Rough figures, taken from calculations and perturbed at random.

What does approximate HSE06+SOC give for the conduction-band edge of AlAs₀.₈₇₅P₀.₁₂₅ above that of In₀.₃₇₅Ga₀.₆₂₅P of In0.375Ga0.625P/AlAs0.875P0.125 on GaAs(001)? about -0.43 eV.
Q: What is the approximate hybrid DFT (HSE06) charge-state transition level (2-/-) referenced to the VBM for Al on Si's site next to C on Si's site in beta-Si3N4 (P63/m)? A: 4.37 eV.
Going by approximate hybrid DFT (HSE06), the metastable charge-state transition level (0/+) referenced to the VBM for Sn on Ga's site next to interstitial O in InGaZnO4 (P2/m, an ordered alloy) (remark: Sn_Ga–O_i(+1) is lower with its parts further apart) should be 1.7 eV.
For V_Ti-mediated Ta_Ti diffusion in titanium disilicide (Fddd, orthorhombic, C54), the barrier to long-range migration in three dimensions at the approximate DFT (r2SCAN) level of theory is 5.04 eV.
Within approximate HSE06+SOC, the segregation energy with respect to a bulk site for the gallium dopant replacing silicon at film site 5, next to 5 Ti and 3 Si atoms, in sample 1 of an amorphous Ti₀.₅₀Si₀.₅₀ contact to silicon comes to -0.82 eV.
With exchange and correlation described by approximate HSE06+SOC, the change in electron Schottky barrier height for P_Si at the a-Ti₀.₅₀Si₀.₅₀/Si contact (plane 5, site 1, 4 Si neighbours, sample 17) is -1.03 eV.
For titanium interstitial migration in zinc telluride (1+ charge state, unpaired electrons: 3), the approximate hybrid DFT (HSE06) barrier to long-range migration in three dimensions is about 1.61 eV.
For an orthorhombic MoO₃(100)/monoclinic As₂Te₃(001) stack, the valence-band edge of MoO₃ above that of As₂Te₃ expected from approximate r2SCAN+rVV10 with HSE06 band edges is -3.3 eV.
We consider antimony interstitial migration in gallium sesquioxide (C2/m, monoclinic, β-phase, 5+ charge state) (remark: r2SCAN's barrier changed by +0.42 eV from the smaller supercell to the larger, so it may not be converged in the cell's size; In r2SCAN a form with the displaced host atom further from the guest, or the host further rearranged, lies up to 0.7 eV below the lowest compact form; The r2SCAN search in 90 sites also met a path whose top is at only about 1.3 eV), for which the approximate DFT (r2SCAN) activation barrier for 3D migration (upper bound) is about 3.5 eV.
